Surrogate-model predictions

crystal  symmetry  case  functional  result
bulk 2H-WSe2  -  first-neighbour pair formed by the Ti_W substitutional defect and interstitial C  estimated HSE06  binding energy (attraction positive) for Ti_W(-2) + C_i(+2) → Ti_W–C_i(0) 2.23 eV
zinc-blende GaAs  F-43m  Fe at a site normally held by Ga and In on the Ga sublattice side by side  ML-estimated HSE06  binding energy of the neutral pair 0.04 eV
4H-SiC  -  one Au atom in place of a host Si atom and the In-on-Si substitution side by side  ML-estimated HSE06  fixed-charge binding energy (q = 0) 0.44 eV
zinc-blende SiGe  F-43m  substitutional P on the Si site next to O substituting for Ge, an ordered alloy  ML-predicted HSE06  binding energy (positive if they attract) (between neutral defects) 1.37 eV